ML estimates for real and hypothetical materials (not simulated directly)

When monoclinic YAsO3 [P21/c] is calculated with ML-HSE06 hybrid DFT, the below-bandgap Fresnel reflectance is 0.105.
We ran ML-HSE06 hybrid DFT on triclinic AlSO4F [P-1] and found that its below-bandgap Fresnel reflectance is 0.0425.
When RbTbS2 [R-3m] is calculated with ML-r2SCAN and r2SCAN+rVV10, the below-bandgap Fresnel reflectance is 0.129.
We ran ML-r2SCAN and r2SCAN+rVV10 on Sr3SnS4 [Pmn21] and found that its below-bandgap Fresnel reflectance is 0.167.
When orthorhombic HgCa2P2 [Amm2] is calculated with ML-HSE06 hybrid DFT, the below-bandgap Fresnel reflectance is 0.261.
We ran ML-r2SCAN meta-GGA on tetragonal ScAgRa2O4 [P4/mmm] and found that its below-bandgap Fresnel reflectance is 0.131.
We ran ML-r2SCAN meta-GGA on monoclinic Ge2ZrTiO6 [Cm] and found that its below-bandgap Fresnel reflectance is 0.146.
We ran ML-r2SCAN and PBEsol+U on tetragonal Bi2LaO4Cl [P4/mmm] and found that its below-bandgap Fresnel reflectance is 0.166.
When triclinic RuSi4P4 [P1] is calculated with ML-HSE06 hybrid DFT, the below-bandgap Fresnel reflectance is 0.311.
When trigonal MoAlSe3 [P-31m] is calculated with ML-HSE06 hybrid DFT, the below-bandgap Fresnel reflectance is 0.224.
We ran ML-r2SCAN and r2SCAN+rVV10 on trigonal BiK2CaSb [P3m1] and found that its below-bandgap Fresnel reflectance is 0.217.
We ran ML-HSE06 hybrid DFT on monoclinic WMoLa5O12 [P21] and found that its below-bandgap Fresnel reflectance is 0.128.
When hexagonal MgFrP3O9 [P-6c2] is calculated with ML-r2SCAN+U and HSE06, the below-bandgap Fresnel reflectance is 0.0468.
We ran ML-r2SCAN and r2SCAN+rVV10 on tetragonal BeKSb [P4/nmm] and found that its below-bandgap Fresnel reflectance is 0.208.
When rhombohedral V2Co2SrO8 [R-3] is calculated with ML-HSE06 hybrid DFT, the below-bandgap Fresnel reflectance is 0.116.
We ran ML-HSE06 hybrid DFT on tetragonal HgFe4Zn4SrO12 [I4/mmm] and found that its below-bandgap Fresnel reflectance is 0.145.
When hexagonal AlNiGd3Te7 [P63] is calculated with ML-HSE06 hybrid DFT, the below-bandgap Fresnel reflectance is 0.265.
When TlMnSi2O6 [C2/c] is calculated with ML-r2SCAN+U and HSE06, the below-bandgap Fresnel reflectance is 0.096.
When hexagonal TmCN2 [P63/mmc] is calculated with ML-r2SCAN and HSE06, the below-bandgap Fresnel reflectance is 0.117.
When rhombohedral MnAg6F8 [R-3] is calculated with ML-r2SCAN meta-GGA, the below-bandgap Fresnel reflectance is 0.107.
We ran ML-r2SCAN meta-GGA on tetragonal Y4Na5Si4O16F [I-4] and found that its below-bandgap Fresnel reflectance is 0.069.
We ran ML-r2SCAN meta-GGA on tetragonal Si3AsP3Pd [I-42m] and found that its below-bandgap Fresnel reflectance is 0.357.
We ran ML-r2SCAN meta-GGA on monoclinic USr2Li3S6 [C2/m] and found that its below-bandgap Fresnel reflectance is 0.144.
When cubic NbCoSr2O6 [Fm-3m] is calculated with ML-HSE06 hybrid DFT, the below-bandgap Fresnel reflectance is 0.146.